Estimates from a network trained on simulations for known or invented materials (not simulated directly).

With ML-r2SCAN, we obtain for orthorhombic BaAg3 in #63 a ħω_p of 3.8 eV.

With ML-r2SCAN, we obtain for tetragonal Ga9CuTe6Pt8 in #123 a bulk elastic modulus of 88 GPa.

Calculations on an O self-interstitial (O(i)) in orthorhombic Gd3FeO6 in #36 with ML-r2SCAN with HSE06 band edges (remark: further charges may be stable) yield a (+1/0) charge transition level above the VBM of 0.8 eV.

With ML-r2SCAN+rVV10, we obtain for the (10-13) surface of PtBi in P63mc an electron work function of 4.3 eV.

With ML-r2SCAN, we obtain for hexagonal Tb3Zr15Ti2Rh10 in #187 a ρ(300 K) of 133 μΩ-cm.

With ML-r2SCAN+rVV10, we obtain for amorphous Sb75Se15Te10 (remark: a learned potential made the glass) a density ρ of 6.0 g cm⁻³.

With ML-r2SCAN+rVV10, we obtain for triclinic C18H16N6 in #2 a ΔE_f of 0.1 eV/atom.

Calculations on KLaO2(10-14) with a ThTe(110) overlayer, lattice match 2 with ML-r2SCAN+rVV10 with HSE06 band edges (remark: this method failed a lab check) yield an electron barrier height of 0.6 eV.

Calculations on amorphous TeO2-GeO2-Nb2O5-La2O3 (22.6 mol% GeO2, 4.8 mol% Nb2O5 and 2.7 mol% La2O3, balance TeO2) with ML-r2SCAN+rVV10 (remark: a learned potential made the glass) yield a formation energy of -1.5 eV/atom.

Calculations on a ZrGa2/O-terminated diamond(110) Schottky contact with ML-r2SCAN yield an interfacial energy per unit area (γ_int) of -2.2 J/m².

With ML-r2SCAN, we obtain for rhombohedral Al4Ge2PtGa in #166 a bulk elastic modulus of 93 GPa.

With ML-r2SCAN+rVV10, we obtain for tetragonal Li2CdSnTe4 in #82 a conduction-band effective mass of 0.5 mₑ.